CH6ClNO (Pbcm); ML-DFT-r2SCAN; static dielectric constant: 5.2